{"compound": "Ag3PdRh3O8", "space_group": "R-3m, no. 166", "method": "ML-DFT-r2SCAN", "formation energy from the elements [eV per atom]": -0.64}
{"compound": "a-SiO2/a-HfO2 interface with Ra–P oxide interlayer (cation ratio 50:50)", "method": "ML-DFT-r2SCAN", "remark": "a learned potential made the glass; this method failed a lab check; the HfO2 is largely crystalline", "threshold voltage shift [V]": -0.846}
{"compound": "a-SiO2 with an IrSn metal gate", "method": "ML-DFT-r2SCAN", "remark": "a learned potential made the glass", "unrelaxed work of separation [J/m^2]": 0.09}
{"compound": "SbO(PO4)", "space_group": "Fddd, no. 70", "method": "ML-GW (G₀W₀@r²SCAN)", "predicted band gap [eV]": 5.74}